Approximate values from a learned model for materials that may not exist:

Calculations on CaTaPd6 [P4/mmm] with ML-DFT-r2SCAN yield a plasma frequency of 3.34 eV.

With ML-DFT-r2SCAN, we obtain for Zr3V6Ni4 [Cm] a plasma frequency of 1.81 eV.

With ML-DFT-r2SCAN, we obtain for Ti₄NbPd₃ [P4/mmm] a plasma frequency of 3.74 eV.

Calculations on RbPdTe [C2/m] with ML-r2SCAN+rVV10 yield a plasma frequency of 3.00 eV.

With ML-DFT-r2SCAN, we obtain for Mg₃MnCu₄ [P4/mmm] a plasma frequency of 6.46 eV.

Calculations on Zr₃Ir₄ [R3̄] with ML-DFT-r2SCAN yield a plasma frequency of 2.57 eV.

With ML-DFT-r2SCAN, we obtain for CsLaY₄Ga₉Pt₅ [P6₃/mmc] a plasma frequency of 2.81 eV.

With ML-DFT-r2SCAN, we obtain for Y₃GaIn₃ [C2/m] a plasma frequency of 2.37 eV.

With ML-DFT-r2SCAN, we obtain for Hf₃Al₂ZnCr₆Ni₁₉Ir₅ [Amm2] a plasma frequency of 1.92 eV.

With ML-DFT-r2SCAN, we obtain for i-MAX Y₂W₄Al₃C₃ a plasma frequency of 2.29 eV.

With ML-DFT-r2SCAN, we obtain for La₇Mn₁₄In₃C₂N₁₄ [R3̄m] a plasma frequency of 1.42 eV.

Calculations on FeCrN₂ [I4̄2d] with ML-DFT-r2SCAN yield a plasma energy in r2SCAN of 2.17 eV.

With ML-DFT-r2SCAN, we obtain for Ti₂Rh₃Pd₃ [Pmmm] a plasma frequency of 4.60 eV.

Calculations on KTi3Si3As3 [Fmmm] with ML-DFT-r2SCAN yield a plasma frequency of 2.77 eV.

With ML-DFT-r2SCAN, we obtain for Ti₄Pt₂Al₅ [P2/m] a plasma frequency of 2.59 eV.

With ML-DFT-r2SCAN, we obtain for BaPt₄Al₆ [P6̄m2] a plasma frequency of 4.69 eV.

Calculations on Sc₄NiPd₅ [C2/m] with ML-DFT-r2SCAN yield a plasma frequency of 3.69 eV.

Calculations on ZrTaN2 [P4/mmm] with ML-r2SCAN, from the Fermi surface yield a mean plasma frequency of 9.52 eV.

Calculations on ZrNi₁₅Te₄S [I4/mcm] with ML-r2SCAN+rVV10 yield a plasma frequency of 2.57 eV.

Calculations on YMgRh4 [F-43m] with ML-DFT-r2SCAN yield a plasma frequency of 4.59 eV.

With ML-DFT-r2SCAN, we obtain for Y₂Pd₄Ga₃ [Cmce] a plasma frequency of 3.26 eV.

With ML-DFT-r2SCAN, we obtain for Ba13Nb14O42 [P-1] a plasma frequency of 3.57 eV.

With ML-DFT-r2SCAN, we obtain for LaGa₄ [P2₁/m] a plasma frequency of 3.71 eV.

Calculations on La2NiFe [Amm2] with ML-DFT-r2SCAN yield a plasma frequency of 2.34 eV.

With ML-DFT-r2SCAN, we obtain for Re₆CuAl [P6₃mc] a plasma frequency of 3.48 eV.

Calculations on Li₂BaMg₂Si₂ [R3̄m] with ML-DFT-r2SCAN yield a plasma frequency of 1.04 eV.

Calculations on K2CrCu2SbTe2Se4 [Pmm2] with ML-DFT-r2SCAN yield a plasma frequency of 1.81 eV.

Calculations on Mg₈Ga₇BS₈ [P2₁] with ML-DFT-r2SCAN yield a plasma frequency of 1.99 eV.

With ML-DFT-r2SCAN, we obtain for CaCo₉Ge₄ [I4/mcm] a plasma frequency of 2.50 eV.

With ML-DFT-r2SCAN, we obtain for AlRu₆Ge₄ [R3̄m] a plasma frequency of 4.80 eV.

Calculations on CaRh₃As [Cmmm] with ML-DFT-r2SCAN yield a plasma frequency of 3.55 eV.

Calculations on TlNbO2F [P4/mmm] with ML-r2SCAN, from the Fermi surface yield a mean plasma frequency of 3.54 eV.